Surrogate-model predictions

{"formula": "I4_1/amd LuPO4(100)/F-43m BP(110)", "xc": "surrogate r2SCAN+rVV10", "work of separation per unit area [J m⁻²]": 0.4}
{"formula": "Fm-3m CaF2(111)/Fm-3m Li2Te(111)", "xc": "surrogate r2SCAN+rVV10", "work of separation per unit area [J m⁻²]": 0.44}
{"formula": "P6_322 Ni3N(10-11)/Pnma PtSi(011)", "xc": "surrogate r2SCAN+rVV10", "work of separation per unit area [J m⁻²]": 3.88}
{"formula": "N-terminated TaN(0001) (tungsten carbide type)/CuPd(110) interface", "xc": "surrogate r2SCAN+rVV10", "remark": "this method has passed no lab check, and failed one on pairs that react", "interface separation energy [J m⁻²]": 2.56}